Machine-learning estimates, not calculations

{"formula": "Pm-3m LiTl(110) on P21 HfZrO4(001) [ferroelectric hafnia (100)]", "xc": "ML-predicted r2SCAN+rVV10", "remark": "this method failed a lab check: work of separation", "W_sep [J m⁻²]": 1}